According to ML-GGA-PBEsol, La2BiO2 (I4/mmm) has an E_form of -2.73 eV atom⁻¹.